Estimated by a model fitted to DFT

compound & case & functional & remark & result \\
\hline
ferroelectric orthorhombic HfO2 & Be-P pair (BeHf–PO) & ML-estimated hybrid DFT (HSE06) & shallow levels aren't counted & (5+/3+) transition level above the valence band 1.73 eV \\
4H-SiC & Ag-Li pair (Ag_C–Li_i) & ML-hybrid DFT (HSE06) & shallow levels aren't counted & (2+/+) double donor level above the valence band 0.43 eV \\